{"formula": "Ba3NaSi3C", "sg": "Cmcm", "xc": "ML-DFT-r2SCAN", "bulk resistivity at room temperature [μΩ·cm]": 100}
{"formula": "RhO2 on 6H-SiC(0001)", "xc": "ML-r2SCAN with HSE06 band edges", "remark": "this method failed a lab check", "electron Schottky barrier [eV]": 1.62}